Surrogate-model predictions

{"formula": "Pm-3m LaPb3 (100)/Fd-3m MgCu2 (100) junction", "xc": "surrogate r2SCAN+rVV10", "work of separation per unit area [J/m2]": 2.04}
{"formula": "P6_3/mmc MoSe2 (0001)/P4_2/mnm SnO2 (110) junction", "xc": "surrogate r2SCAN+rVV10", "work of separation per unit area [J/m2]": 0.42}
{"formula": "R-3m Sb2Te2Se (0001)/Fm-3m Cs2PtCl6 (111) junction", "xc": "surrogate r2SCAN+rVV10", "work of separation per unit area [J/m2]": 0.24}
{"formula": "Fm-3m Pb (100)/F-43m CuI (110) junction", "xc": "surrogate r2SCAN+rVV10", "remark": "this method failed a lab check: work of separation", "work of separation per unit area [J/m2]": 0.31}
{"formula": "I-42d CdSnP2 (110)/Cmcm DyCl3 (010) junction", "xc": "surrogate r2SCAN+rVV10", "work of separation per unit area [J/m2]": 0.23}
{"formula": "Pnnm CuSe2 (010)/P2_13 PdGa (100) junction", "xc": "surrogate r2SCAN+rVV10", "work of separation per unit area [J/m2]": 0.96}
{"formula": "Ca(111) on Hf-ended SrHfO3(101) (orthorhombic perovskite structure)", "xc": "surrogate r2SCAN+rVV10", "remark": "this method failed a lab check: a work of adhesion's change between two substrates", "interface separation energy [J/m2]": 1.3}
{"formula": "Pmn21 Cu2ZnSiS4(010) on P-3m1 CaZn2P2(0001)", "xc": "surrogate r2SCAN+rVV10", "work of separation per unit area [J/m2]": 0.6}
{"formula": "Sn (100)/CaZrO3 (001) interface", "xc": "surrogate r2SCAN+rVV10", "remark": "this method failed a lab check: a work of adhesion's change between two substrates", "interface separation energy [J/m2]": 0.72}
{"formula": "P6_3/mmc Ta4AlC3 (0001)/P-3m1 CaZn2P2 (0001) junction", "xc": "surrogate r2SCAN+rVV10", "remark": "this method failed a lab check: work of separation", "work of separation per unit area [J/m2]": 2.58}
{"formula": "Fm-3m Ir (111)/Pnma SrIn2O4 (001) junction", "xc": "surrogate r2SCAN+rVV10", "remark": "this method failed a lab check: work of separation", "work of separation per unit area [J/m2]": 1.77}
{"formula": "Pm-3m ScAl3 (111)/P-3m1 MgI2 (0001) junction", "xc": "surrogate r2SCAN+rVV10", "remark": "this method failed a lab check: work of separation", "work of separation per unit area [J/m2]": 0.27}
{"formula": "Cmcm CrB (111)/Fm-3m CeO2 (111) junction", "xc": "surrogate r2SCAN+rVV10", "remark": "this method failed a lab check: work of separation", "work of separation per unit area [J/m2]": 1.87}
{"formula": "Fm-3m ScS (100)/Cmcm HfGe2 (010) junction", "xc": "surrogate r2SCAN+rVV10", "work of separation per unit area [J/m2]": 2.49}
{"formula": "P42/mnm MgF2(100) on F-43m AlP(110)", "xc": "surrogate r2SCAN+rVV10", "work of separation per unit area [J/m2]": 1.04}
{"formula": "Fm-3m Th (110)/P2/c MgWO4 (110) junction", "xc": "surrogate r2SCAN+rVV10", "remark": "this method failed a lab check: work of separation", "work of separation per unit area [J/m2]": 2.83}
{"formula": "I-42d CuGaS2(101) on P-3m1 HfS2(0001)", "xc": "surrogate r2SCAN+rVV10", "work of separation per unit area [J/m2]": 0.26}
{"formula": "Pm-3m TiTc(111) on R-3m Sb(0001)", "xc": "surrogate r2SCAN+rVV10", "work of separation per unit area [J/m2]": 3.4}
{"formula": "P4/mmm TiAlN2 (001) [rock salt (100)]/P6/mmm CoSn (10-10) junction", "xc": "surrogate r2SCAN+rVV10", "work of separation per unit area [J/m2]": 2.38}
{"formula": "Fd-3m YRh2(100) on P63/mmc Ru(10-10)", "xc": "surrogate r2SCAN+rVV10", "work of separation per unit area [J/m2]": 4}
{"formula": "I4/mmm Sr4As2O (001)/Fm-3m Tl2PtCl6 (111) junction", "xc": "surrogate r2SCAN+rVV10", "work of separation per unit area [J/m2]": 0.81}
{"formula": "Im-3m Fe (100)/F-43m TbNiSb (100) junction", "xc": "surrogate r2SCAN+rVV10", "remark": "this method failed a lab check: work of separation", "work of separation per unit area [J/m2]": 2.79}
{"formula": "P6_3/mmc Ta2AlC (0001)/C2/m Nb6C5 (11-1) junction", "xc": "surrogate r2SCAN+rVV10", "work of separation per unit area [J/m2]": 4.24}
{"formula": "P63/mmc CuScO2(10-10) on F-43m BP(111)A", "xc": "surrogate r2SCAN+rVV10", "work of separation per unit area [J/m2]": 1.23}